Properties predicted by machine learning for materials that may not exist (not calculations).

Compound & Symmetry & System & Method & Remark & Result \\
\hline
Sc$_{9}$Fe$_{7}$CoP$_{14}$Ru$_{10}$ & P1 & - & ML-r2SCAN & - & free-carrier plasma frequency 1.31 eV \\
CaAlO2 & Imma & - & ML-r2SCAN & - & ΔE$_{f}$ -2.86 eV atom⁻¹ \\
Cr$_{8}$Ag$_{8}$HgGe$_{7}$S$_{24}$ & P$\bar{1}$ & V$_\text{S}^{0}$, S-rich conditions & ML-r2SCAN & - & defect formation energy 1.91 eV \\
Zn4Al6O12Te & I-43m & - & ML-r2SCAN & - & κ$_{L}$ (avg., isotopically pure, 300 K, r2SCAN-BTE) 13.1 W m⁻¹ K⁻¹ \\
In$_{5}$AsHCl$_{4}$O$_{8}$ & C2 & - & ML-r²SCAN+rVV10 & - & hole eff. mass 5.1 m_0 \\
Al$_{4}$Ge$_{3}$O$_{12}$ & C2/c & - & ML-r2SCAN & - & total (electronic + ionic) dielectric constant 9.7 \\
indium arsenide (001)–NbCrN interface & - & - & ML-r2SCAN & - & γ$_{int}$ 0.38 J m-2 \\
ML molybdenum diselenide on a platinum(111) electrode & - & - & ML-r²SCAN+rVV10 & - & unrelaxed interfacial cleavage energy 1.09 J m-2 \\
Ca$_{2}$HgAs$_{2}$ & Cmc2$_{1}$ & - & ML-r²SCAN+rVV10 & - & B$_{0}$ 50.3 GPa \\
Mg15Mn6Co2Pt & R-3m & - & ML-r2SCAN & - & predicted bandgap energy 0.00 eV \\
Rb2In6WMo23Te10S14 & Pm & - & ML-r²SCAN+rVV10 & - & modulus of elasticity in shear 17.4 GPa \\
CuAl5S8 & P-42m & - & ML-r2SCAN & without LO-TO splitting & ω$_{max}$(Γ) 507 1/cm \\
Ir & Fm$\bar{3}$m & dilute In solute & ML-r2SCAN & - & heat of solution ΔH$_{sol}$ from the pure element 0.51 eV \\
Cs$_{2}$Se$_{3}$(001) surface & Pnma & - & ML-r2SCAN & - & γ$_{surf}$ 0.16 J m-2 \\
ML germanium selenide on a bismuth(01$\bar{1}$2) electrode & - & - & ML-r²SCAN+rVV10 with HSE06 band edges & this method failed a lab check & n-type barrier height 1.00 eV \\
bilayer of Ta$_{3}$IrSe$_{8}$ & - & - & ML-r²SCAN+rVV10 & this method failed a lab check & interfacial work of separation 0.342 J m-2 \\
MgAlNi$_{4}$ & F$\bar{4}$3m & - & ML-r2SCAN & - & ΔE$_{f}$ -0.26 eV atom⁻¹ \\
AgLi$_{2}$PSe$_{2}$ & I$\bar{4}$m2 & - & ML-r2SCAN & - & r2SCAN high-frequency relative permittivity 6.71 \\
CsTaTeO$_{6}$ & P312 & V$_\text{O}^{0}$, O-rich conditions & ML-r2SCAN & - & defect formation energy 2.23 eV \\
Ba$_{5}$Sr$_{9}$HIO$_{13}$(001) surface & P$\bar{1}$ & - & ML-r²SCAN+rVV10 & - & valence band maximum below the vacuum level 3.54 eV \\
Ti$_{3}$Co$_{2}$Al$_{2}$ & C2/m & - & ML-r2SCAN & - & modulus of elasticity in shear 72 GPa \\
Y(0001) on TiN(001) (rock salt structure) & - & - & ML-r²SCAN+rVV10 & this method failed a lab check & ideal work of separation (W$_{sep}$) 2.30 J m-2 \\
K$_{3}$Y$_{3}$HfS$_{8}$ & R$\bar{3}$m & - & ML-r²SCAN+rVV10 & - & hole eff. mass 0.94 m_0 \\
InGaP$_{2}$(110)–chromium monosilicide interface & - & - & ML-r2SCAN & - & γ$_{int}$ 1.63 J m-2 \\
Zr$_{18}$Bi$_{6}$Mo$_{3}$Ir$_{3}$C(103) surface & I4/mmm & - & ML-r2SCAN & - & workfunction 3.59 eV \\
Cs$_{2}$RbTl$_{3}$I$_{6}$ & C2/m & - & ML-r²SCAN+rVV10 & - & ΔE$_{f}$ -1.21 eV atom⁻¹ \\
rhombohedral NaErS$_{2}$(10$\bar{1}$4)/monoclinic zirconium triselenide (001) stack & - & - & ML-r²SCAN+rVV10 with HSE06 band edges & 4f levels left out & ΔE$_{v}$ (NaErS$_{2}$ relative to ZrSe$_{3}$) 0.09 eV \\
Ba$_{4}$AlAsO$_{8}$ & Cmmm & - & ML-r2SCAN & - & hole eff. mass 2.18 m_0 \\
Hf$_{3}$Ni$_{3}$Sb$_{4}$ & I$\bar{4}$3d & - & ML-PBEsol & - & ΔE$_{f}$ -0.60 eV atom⁻¹ \\
glassy 39.3Al$_{2}$O$_{3}$·25.2La$_{2}$O$_{3}$·22.4Y$_{2}$O$_{3}$·13.1HfO$_{2}$ & - & - & ML-r²SCAN+rVV10 & a learned potential made the glass & formation energy per atom (E$_{form}$) -3.58 eV atom⁻¹ \\
ZnGa$_{4}$As$_{4}$S & R3m & Co$_\text{Zn}$ & ML-r²SCAN with HSE06 band edges & further charges may be stable & transition level ε(+/0) measured from the VBM 0.01 eV \\
glassy 80WO$_{3}$·11ZnO·9SnO$_{2}$ & - & - & ML-r²SCAN+rVV10 & a learned potential made the glass & tensile modulus 41.6 GPa \\